crystal, space group, method, result
tetragonal CaHf₂, I4/mmm, ML-r2SCAN, ρ(300 K) 51 uOhm cm
SiGe (001) with a Nb₃Ir overlayer, -, ML-r2SCAN, specific interface energy γ_i 0.60 J/m2
Rb3TbF6, I4/mmm, ML-r2SCAN, m_h* 5.3 m₀
monoclinic AgSn₅Te₄, P2₁, ML-r2SCAN+rVV10, estimated band-gap energy 0.00 eV